Ca2TmFe2GaO8 [Pmc2_1]; ML-DFT-HSE06; formation enthalpy: -2.56 eV/atom
ZrGa6Bi [P4/mmm], (100) surface; ML-DFT-r2SCAN; surface energy per unit area: 0.56 J/m^2
SrSi4O9 [P321], interstitial Sr; ML-DFT-HSE06 (remark: further charges may be stable); (+1/0) charge transition level above the VBM: 6.37 eV
BaAu4In intermetallic [C2/m], (113) facet; ML-DFT-r2SCAN; work function: 3.54 eV
monolayer MoTe2 on In(001); ML-r²SCAN+rVV10; Wad (unrelaxed): 0.41 J/m^2
Pt2SiAl9 [P4/mmm]; ML-DFT-r2SCAN; modulus of rigidity (G): 44.2 GPa
amorphous Bi2O3–WO3 (61.3 mol% Bi2O3, 38.7 mol% WO3); ML-r²SCAN+rVV10 (remark: a learned potential made the glass); Young's modulus E: 42.0 GPa
YB6 (111) (calcium hexaboride structure)/Ir (001) interface; ML-r²SCAN+rVV10 (remark: this method failed a lab check); ideal work of separation: 4.06 J/m^2
potassium hafnium telluride (KHf2Te6) [Amm2]; ML-r²SCAN+rVV10; plasma frequency: 3.58 eV
MoSe2 monolayer/In (001); ML-r²SCAN+rVV10; Wad (unrelaxed): 0.41 J/m^2
amorphous Si0.91Sc0.09O1.73N0.15; an ML model of a learned potential; mass density (ρ): 2.37 g/cm3
ScY electrode on a-Al2O3; ML-DFT-r2SCAN (remark: a learned potential made the glass; this method failed a lab check); WF_eff: 3.41 eV
rhombohedral RbHoSe2 (0001)/rhombohedral InSe (0001) interface, lattice match 2; ML-r²SCAN+rVV10 with HSE06 band edges (remark: 4f levels left out); valence band offset (RbHoSe2 relative to InSe): 1.39 eV
B2AlSb3 [I-4m2], Al–B antisite pair, charge: 0; ML-r²SCAN+rVV10; formation energy of a close antisite pair: 0.36 eV
NaCl (001) (rock salt structure)/W (110) interface; ML-r²SCAN+rVV10 with HSE06 band edges; electron barrier height: 2.62 eV
trigonal SnS2 (0001)/orthorhombic Bi2Al4O9 (010) interface, lattice match 2; ML-r²SCAN+rVV10 with HSE06 band edges; valence band offset (SnS2 relative to Bi2Al4O9): -0.72 eV
largely disordered PbW on amorphous Al2O3 with 4.5 O/nm² between them; ML-DFT-r2SCAN (remark: a learned potential made the glass; this method failed a lab check); WF_eff: 4.48 eV
AlAs/Al0.9375Ga0.0625As0.5625P0.4375 heterojunction, (001) orientation, at the in-plane lattice constant of InP; ML-HSE06 + SOC (remark: this method failed a lab check); valence band offset (AlAs relative to Al0.9375Ga0.0625As0.5625P0.4375): 0.05 eV
BaCaGeS4 [P2_1/m]; ML-DFT-HSE06; ε∞: 4.60
Mg4Si3As4Te [Pmm2]; ML-DFT-r2SCAN; modulus of rigidity (G): 26.3 GPa
magnesium chromium aluminum oxide (MgCrAlO4) [R3m]; ML-DFT-r2SCAN; estimated electronic band gap: 3.02 eV
amorphous Si11As34Te26Se29 (at.%); an ML model of a learned potential; mass density (ρ): 4.36 g/cm3
PdGeSeS2 [C2/m], (10-1) facet, from the bulk band edges; ML-r²SCAN+rVV10; valence band maximum below the vacuum level: 5.94 eV
amorphous Mg72Si28 oxide; ML-DFT-r2SCAN (remark: a learned potential made the glass); estimated gap with tail states: 3.93 eV
silver gold yttrium oxide (AgAu3Y4O8) [P6_3/mmc]; ML-G0W0 with spin-orbit coupling; estimated electronic band gap: 3.73 eV
Ru3Sb electrode on a-HfO2; ML-DFT-r2SCAN (remark: a learned potential made the glass); W_sep (unrelaxed): 0.54 J/m^2
amorphous As46Ta27Y19Ti8 oxide; ML-DFT-r2SCAN (remark: a learned potential made the glass); estimated gap with tail states: 3.43 eV
calcium zinc oxide (Ca2ZnO3) [C2/c], H_i; an ML model of the study of a defect (r²SCAN, against HSE06's band edges) (remark: further charges may be stable); defect formation enthalpy at mid-gap EF under the growth conditions most favourable to the defect: 0.72 eV
amorphous Co57B23Al20; ML-DFT-r2SCAN (remark: a learned potential made the glass; the modulus is about 15% above a fully relaxed glass's); Young's modulus E: 187 GPa
RuIn intermetallic [Pm-3m], (100) facet; ML-DFT-PBEsol; surface energy per unit area: 2.04 J/m^2
potassium yttrium neptunium sulfide (K2YNpS4) [P2/m]; ML-r²SCAN+rVV10; me*: 0.54 m_e
yttrium gold germanide (Y8AuGe5) [I-4]; ML-DFT-r2SCAN; modulus of rigidity (G): 37.5 GPa